amorphous Sn69Zn12Ga12In7 oxide; ML-r2SCAN+rVV10 (remark: a learned potential made the glass); ΔE_f -1.76 eV per atom
amorphous Te76S16Si8; ML-r2SCAN+rVV10 (remark: a learned potential made the glass); ΔE_f 0.01 eV per atom
a-Hf23.3Si14.9O32.8N29.1; ML-r2SCAN+rVV10 (remark: a learned potential made the glass); ΔE_f -2.45 eV per atom
amorphous Te35S29Ge25In11; ML-r2SCAN+rVV10 (remark: a learned potential made the glass); ΔE_f -0.19 eV per atom
amorphous SnO2-In2O3-ZnO (13.6 mol% ZnO and 13 mol% In2O3, balance SnO2); ML-r2SCAN+rVV10 (remark: a learned potential made the glass); ΔE_f -1.74 eV per atom
amorphous Co67Zn27Nb6; ML-r2SCAN meta-GGA (remark: a learned potential made the glass); ΔE_f 0.09 eV per atom
amorphous Sc76Si17Bi7 oxide; ML-r2SCAN+rVV10 (remark: a learned potential made the glass); ΔE_f -3.47 eV per atom
amorphous Fe65Si18B17; ML-r2SCAN meta-GGA (remark: a learned potential made the glass); ΔE_f -0.06 eV per atom